cubic ScPt3 (100) on a rhombohedral Y6WO12 (10-11) substrate | ML-r2SCAN+rVV10 with HSE06 band edges (remark: this method failed a lab check) | electron barrier: 0.76 eV
tetragonal TaRu (110) on an orthorhombic calcium zirconate (010) substrate | ML-r2SCAN+rVV10 with HSE06 band edges (remark: this method failed a lab check) | electron barrier: 1.54 eV